Output of a DFT surrogate for real and hypothetical materials

With ML-DFT (r2SCAN), we obtain for Ti2Cu3 on AlN(000-1) an areal energy density of the interface of 1.8 J m⁻².
Calculations on the InAlAs2(110)–Pt3Ga interface with ML-DFT (r2SCAN) yield an areal energy density of the interface of 0.2 J m⁻².
Calculations on HfGe2 on AlGaSb2(110) with ML-DFT (r2SCAN) yield an areal energy density of the interface of 0.8 J m⁻².
Calculations on the AlGaN2(000-1)–HfIr3 interface with ML-DFT (r2SCAN) yield an areal energy density of the interface of 1.8 J m⁻².
With ML-DFT (r2SCAN), we obtain for the ZnSe(001)–PtGe interface an areal energy density of the interface of 1.1 J m⁻².
With ML-DFT (r2SCAN), we obtain for VIr3 on GaAs(001) an areal energy density of the interface of 1.2 J m⁻².
With ML-DFT (r2SCAN), we obtain for FeNi on 4H-SiC(000-1) an areal energy density of the interface of 2.6 J m⁻².
With ML-DFT (r2SCAN), we obtain for the GaN(10-10)–HfSi interface an areal energy density of the interface of 1.0 J m⁻².
With ML-DFT (r2SCAN), we obtain for TiC on Si(111) an areal energy density of the interface of 0.8 J m⁻².
Calculations on the AlGaSb2(001)–PdAs2 interface with ML-DFT (r2SCAN) yield an areal energy density of the interface of 0.5 J m⁻².
Calculations on the InP(001)–Ga interface with ML-DFT (r2SCAN) yield an areal energy density of the interface of 0.4 J m⁻².
Calculations on Sc5Si3 on GaN(10-10) with ML-DFT (r2SCAN) yield an areal energy density of the interface of -0.2 J m⁻².
Calculations on the AlGaSb2(001)–VNi3 interface with ML-DFT (r2SCAN) yield an areal energy density of the interface of 0.7 J m⁻².
Calculations on RuO2 on CdTe(001) with ML-DFT (r2SCAN) yield an areal energy density of the interface of -0.1 J m⁻².
Calculations on the GaAs(110)–Lu interface with ML-DFT (r2SCAN) yield an areal energy density of the interface of -3.2 J m⁻².
Calculations on the diamond(001)–Rh3Se8 interface with ML-DFT (r2SCAN) yield an areal energy density of the interface of 4.4 J m⁻².
Calculations on the Ga2AsSb(110)–Ni4B3 interface with ML-DFT (r2SCAN) yield an areal energy density of the interface of 1.0 J m⁻².
With ML-DFT (r2SCAN), we obtain for the AlAs(110)–ScNi interface an areal energy density of the interface of -0.2 J m⁻².
With ML-DFT (r2SCAN), we obtain for the AlGaAs2(110)–TiAl3 interface an areal energy density of the interface of 1.1 J m⁻².
Calculations on TiNi2Ga on H-terminated diamond(111) with ML-DFT (r2SCAN) yield an areal energy density of the interface of 0.6 J m⁻².
Calculations on the AlGaN2(0001)–ErSb interface with ML-DFT (r2SCAN) yield an areal energy density of the interface of 0.6 J m⁻².
Calculations on the AlAs(110)–TiGa3 interface with ML-DFT (r2SCAN) yield an areal energy density of the interface of 1.2 J m⁻².
With ML-DFT (r2SCAN), we obtain for the CdS(000-1)–NiAl interface an areal energy density of the interface of 0.9 J m⁻².
With ML-DFT (r2SCAN), we obtain for the CdSe(000-1)–Sc5Sn3 interface an areal energy density of the interface of -1.3 J m⁻².